These notes report only estimates from a machine-learned model of what the named methods would give, not calculations or measurements. Some random noise has been added.

If you need the pair binding energy (neutral pair from neutral constituents, > 0 is attractive) for Cd on Si's site next to F on C's site in 3C-SiC (F-43m), ML-HSE06 gives about 3.79 eV.
Within ML-r²SCAN, the work of adhesion (energy per area to part the interface into relaxed surfaces, leaving the impurity where the energy is lower) for Ta(110) deposited over 1.2e15 atoms/cm² of O on MoSi<sub>2</sub>(001) (remark: not checked against measurements) comes to 1.32 J/m^2.
When one Zn atom in place of a host Ge atom at the interface between a-SiO<sub>2</sub> and Ge(001) (remark: an idealized interface; a learned potential made the glass) is treated with ML-r²SCAN, the segregation energy is -0.69 eV.
In ML-HSE06, the E_bind (> 0 is attractive) for neutral pair from neutral constituents associated with the V_O–Co_i center in ZnO is 1.27 eV.
As for NbCrN on Si(001) with the Nb interstitial at the interface (remark: an idealized interface), the interface segregation energy (referenced to the dopant inside the semiconductor, negative if the best interface site attracts it) with ML-r²SCAN comes out at -2.60 eV.
For the interface segregation energy (referenced to the dopant inside the semiconductor, negative if the best interface site attracts it) for the Pt interstitial at the junction of NiSi<sub>2</sub> and Si(110) (remark: an idealized interface), the ML-r²SCAN value is -1.3 eV.
Method: ML-HSE06; property: binding energy Eb (energy cost of separating the pair) for neutral pair from neutral constituents; structure: Cr on Hf's site next to interstitial Mo in monoclinic HfO2 (P21/c); value: 6.1 eV.
With exchange and correlation described by ML-HSE06, the binding energy (positive if they attract) (between neutral defects) for a complex of interstitial oxygen and a substitutional lanthanum impurity in diamond cubic silicon is 1.05 eV.
Within ML-r²SCAN, the relaxed work of separation for ε-TaN-structured TaN(10-11) coated with TiN(001), with H at an areal density of 7.2 nm^-2 at the boundary (remark: not checked against measurements) comes to 0.9 J/m^2.
This section concerns the sulfur-oxygen pair (S(O)–O(i)) in anatase (titanium(IV) oxide), whose E_bind (energy released on pairing) for neutral defects in ML-HSE06 is 1.0 eV.
Evaluating the relaxed work of adhesion for the Al(111)-on-B-terminated ZrB<sub>2</sub>(0001) interface carrying a sheet density of 1.2e15 O atoms per cm² (remark: not checked against measurements) with ML-r²SCAN gives about 1.5 J/m^2.
